PrCoC$_2$ (Ama2, #40)
functional: ML-r2SCAN
shear modulus G: 91 GPa